Rough figures, taken from calculations and perturbed at random.

If approximate PBE0 is used for the fluorine-nitrogen pair (F_{O}–N_{O}) in monoclinic ZrO2, the resulting pair binding energy (F_{O}• + N_{O}•• ⇌ (F_{O}-N_{O})•••, isolated defects minus complex) is about -0.43 eV.
This section concerns the BiOBr(001) (P4/nmm)/SrS2(001) (I4/mcm) heterointerface, whose ΔEc (film relative to the substrate) in approximate r2SCAN+rVV10 with HSE06 band edges is -2.1 eV.
Turning to fluorine hopping between interstitial positions in TiO2 (I41/amd, anatase, singly positive) (remark: At the highest saddle the closed shell isn't the lowest electronic state), the approximate DFT-r2SCAN (0 0 1) in-plane migration barrier amounts to about 3.05 eV.
[approximate DFT-r2SCAN] The energy of segregation to the interface from within GaN for the Sn-for-Al or Sn-for-Ga substitution at the heterointerface of Al0.25Ga0.75N on (0001)-oriented GaN (2.85·10¹⁴ at./cm²) is about 0.01 eV.
Here the ΔE (substituting for Ga in bulk GaAs, relative to the main interface site) for the Si-for-Al or Si-for-Ga substitution at the heterointerface of Al0.5Ga0.5As on (001)-oriented GaAs (1.56·10¹⁴ at./cm²) is given by approximate DFT-HSE06 as about 0.0 eV.
The approximate DFT-r2SCAN upper-bound migration energy Em parallel to the (0 0 1) plane for silver hopping between interstitial positions in InGaZnO4 (P2/m, ordered crystalline, singly positive) is about 0.65 eV.
Based on approximate r2SCAN (Ansatz, on VASP's structure, spin orbit: False), the ΦBn shift for the Si/amorphous Mo0.33Si0.67 interface (sample 2) with Sn in place of Si at site 1 of layer 1 (neighboring atoms: 1 Mo and 4 Si) is estimated at -0.1 eV.
In the case of ZrSeS/HfSe2 bilayer (remark: this method failed a lab check: barrier for holes), the ΔEv (bottom layer relative to the top layer) from approximate r2SCAN+rVV10 with HSE06 band edges is about 0.85 eV.
Turning to a Σ5(310) grain boundary in Co with B in hole 1 and H in hole 2 and H in hole 3 and Si for its tight atom, the approximate DFT-r2SCAN grain boundary segregation energy per defect amounts to about -0.74 eV.
For Be on Si's site next to P on Si's site in 4H-SiC (P63mc) (remark: at or just beyond a band edge in HSE06), approximate DFT-HSE06 gives the trap level Et − Ev (1+/0) as -0.35 eV.
This section concerns the silicon-yttrium pair (Si_{Hf}–Y_{Hf}) in zircon-type HfSiO4, whose pair binding energy (Si_{Hf}• + Y_{Hf}′ ⇌ (Si_{Hf}-Y_{Hf})×, isolated defects minus complex) in approximate PBE0 is 0.19 eV.
The approximate PBE0 number for the pair binding energy (B_{N}′′ + Mg_{B}′ ⇌ (B_{N}-Mg_{B})′′′, isolated defects minus complex) of the boron-magnesium pair (B_{N}–Mg_{B}) in h-BN (remark: B_N–Mg_B(-3) has rearranged away from the named sites; B_N–Mg_B(-3) may not be converged) is 0.05 eV.
The approximate DFT-r2SCAN value of the ΔE (main interface site → interstitial site in Si interior) for O as an interstitial at the interface of Si0.75Ge0.25 on Si(001) (1.69×10¹⁴ per cm²) (remark: the alloy is an ordered stand-in; a nearly equal site gives another shift) is about 0.07 eV.
What does approximate r2SCAN+rVV10 with HSE06 band edges give for the ΔEv (bottom layer relative to the top layer) of HgI2/SnS bilayer (remark: this method failed a lab check: barrier for holes)? 1.3 eV.
